Estimates for ideal, clean interfaces

Q: What does ML-estimated r²SCAN+rVV10 give for cubic BP(111)B with a hexagonal Ti₃SiC₂(0001) overlayer (remark: this method failed a lab check: work of separation)?
A: The work of separation per unit area is 3.97 J/m2.

Q: What does ML-estimated r²SCAN+rVV10 give for Pm-3m YZn(110) on Fd-3m MgCu2(111)?
A: The work of separation per unit area is 2.89 J/m2.

Task: estimate the ML-estimated r²SCAN+rVV10 result for trigonal Co₂AlSi₂(0001) with an orthorhombic MoP₂(111) overlayer.
Answer: work of separation per unit area 2.23 J/m2

Task: estimate the ML-estimated r²SCAN+rVV10 result for Cd(0001) bonded to ZnTiO₃(0001) (remark: this method failed a lab check: a work of adhesion's change between two substrates).
Answer: interface separation energy 0.8 J/m2

Q: What does ML-estimated r²SCAN+rVV10 give for P63/mmc InSe(0001) on I4/mmm Bi2O2Te(101)?
A: The work of separation per unit area is 0.3 J/m2.

Q: What does ML-estimated r²SCAN+rVV10 give for rhombohedral TlBiS₂(0001) with a cubic LaH₂(111) overlayer (remark: this method failed a lab check: work of separation)?
A: The work of separation per unit area is 0.67 J/m2.

Task: estimate the ML-estimated r²SCAN+rVV10 result for cubic CdSe(110) with a rhombohedral LaAlO₃(101̄4) overlayer.
Answer: work of separation per unit area 0.84 J/m2

Task: estimate the ML-estimated r²SCAN+rVV10 result for orthorhombic Ca₃Ti₂O₇(100) with a cubic C(100) overlayer.
Answer: work of separation per unit area 2.02 J/m2

Q: What does ML-estimated r²SCAN+rVV10 give for Cu3Au(111) on Ta2O5(111) (B-type pentoxide structure) (remark: this method failed a lab check: a work of adhesion's change between two substrates)?
A: The interface separation energy is 0.85 J/m2.

Q: What does ML-estimated r²SCAN+rVV10 give for cubic Ni(111) with a monoclinic Nb₂Se(100) overlayer?
A: The work of separation per unit area is 3.08 J/m2.

Task: estimate the ML-estimated r²SCAN+rVV10 result for Pd(001) bonded to B-terminated Ta₂B(001) (remark: this method has passed no lab check, and failed one on pairs that react).
Answer: interface separation energy 4.6 J/m2

Task: estimate the ML-estimated r²SCAN+rVV10 result for hexagonal YSF(0001) with an orthorhombic YSi(010) overlayer (remark: this method failed a lab check: work of separation).
Answer: work of separation per unit area 1.12 J/m2

Task: estimate the ML-estimated r²SCAN+rVV10 result for cubic ZrIr₃(100) with an orthorhombic TaNi₃(010) overlayer.
Answer: work of separation per unit area 5.24 J/m2

Q: What does ML-estimated r²SCAN+rVV10 give for hexagonal WS₂(0001) with an orthorhombic LaGaO₃(100) overlayer?
A: The work of separation per unit area is 0.39 J/m2.

Task: estimate the ML-estimated r²SCAN+rVV10 result for P4mm PbTiO3(100) on R-3m RbLaS2(10-14).
Answer: work of separation per unit area 0.8 J/m2

Q: What does ML-estimated r²SCAN+rVV10 give for tetragonal Sr₂TiO₄(001) with a cubic Ca(111) overlayer (remark: this method failed a lab check: work of separation)?
A: The work of separation per unit area is 0.87 J/m2.

Q: What does ML-estimated r²SCAN+rVV10 give for AgMg(110) bonded to MoSi₂(001) (remark: this method has passed no lab check, and failed one on pairs that react)?
A: The interface separation energy is 2.16 J/m2.

Q: What does ML-estimated r²SCAN+rVV10 give for Pnma NiGe(001) on Pnma LaBO3(101) (remark: this method failed a lab check: work of separation)?
A: The work of separation per unit area is 0.82 J/m2.

Task: estimate the ML-estimated r²SCAN+rVV10 result for hexagonal AuSn(101̄0) with a cubic LaSn₃(111) overlayer.
Answer: work of separation per unit area 1.27 J/m2

Q: What does ML-estimated r²SCAN+rVV10 give for C2/m BiSe2(100) on I-42d CuInSe2(110)?
A: The work of separation per unit area is 0.72 J/m2.

Q: What does ML-estimated r²SCAN+rVV10 give for cubic MgAg(110) with a tetragonal TiSb₂(112) overlayer?
A: The work of separation per unit area is 1.5 J/m2.

Q: What does ML-estimated r²SCAN+rVV10 give for cubic Sc₃InN(100) with a hexagonal Mo₂GaC(0001) overlayer?
A: The work of separation per unit area is 3.55 J/m2.

Q: What does ML-estimated r²SCAN+rVV10 give for Cmcm Sr3Sn2O7(100) on P-43m Cu3TaTe4(100)?
A: The work of separation per unit area is 0.78 J/m2.

Task: estimate the ML-estimated r²SCAN+rVV10 result for cubic Nb(110) with a cubic YH₂(110) overlayer.
Answer: work of separation per unit area 2.03 J/m2